At the ML-r2SCAN meta-GGA level, the neutral point defect V_S in Ta2S3 (P2_1/m) (S-rich chemical potentials) shows a formation energy of 3.40 eV. According to ML-r2SCAN meta-GGA, a neutral N vacancy in ThHf2N2 (R-3m) (N-rich) has a formation energy of 4.23 eV. At the ML-r2SCAN meta-GGA level, the neutral point defect V_Ga in MgSnGa2O6 (R-3) (Ga-rich chemical potentials) shows a formation energy of 9.70 eV. At the ML-r2SCAN meta-GGA level, the neutral point defect V_O in Gd2La6O11 (P6_3mc) (O-rich chemical potentials) shows a formation energy of 6.40 eV. According to ML-r2SCAN+U, the neutral point defect V_O in LuBiFe6B8O24 (P2) (O-rich chemical potentials) has a formation energy of 3.85 eV. According to ML-r2SCAN+rVV10, a neutral Ag vacancy in AgCd2GaSe2Te2 (Cm) (Ag-rich) has a formation energy of 0.29 eV. At the ML-r2SCAN+rVV10 level, a neutral Si vacancy in SiOTe (P21/c) (Si-rich) shows a formation energy of 4.88 eV. At the ML-r2SCAN meta-GGA level, the neutral point defect V_Ta in Ba3Ge4Ta6O26 (P-62m) (Ta-rich chemical potentials) shows a formation energy of 15.87 eV. At the ML-r2SCAN meta-GGA level, the neutral point defect V_N in NbAl5N6 (C2/m) (N-rich chemical potentials) shows a formation energy of 3.58 eV. According to ML-r2SCAN meta-GGA, the neutral point defect V_Mg in Mg2Ge2Te3 (R-3m) (Mg-rich chemical potentials) has a formation energy of 1.72 eV. At the ML-r2SCAN meta-GGA level, a neutral Mo vacancy in Ba2MgMoO6 (Fm-3m) (Mo-rich) shows a formation energy of 14.92 eV. At the ML-r2SCAN meta-GGA level, the neutral point defect V_Pt in CuPt2Ni (P4/mmm) (Pt-rich chemical potentials) shows a formation energy of 1.77 eV. At the ML-r2SCAN meta-GGA level, the neutral point defect V_Zr in PtZr (Fm-3m) (Zr-rich chemical potentials) shows a formation energy of 1.94 eV. At the ML-r2SCAN meta-GGA level, the neutral point defect V_Y in SnCoY6 (Pm-3) (Y-rich chemical potentials) shows a formation energy of 1.21 eV. According to ML-r2SCAN meta-GGA, the neutral point defect V_O in TaZrSr2O6 (P2_1/c) (O-rich chemical potentials) has a formation energy of 6.72 eV. At the ML-r2SCAN meta-GGA level, a neutral O vacancy in Mg2Mn2Ga2O (I41/amd) (O-rich) shows a formation energy of 5.40 eV.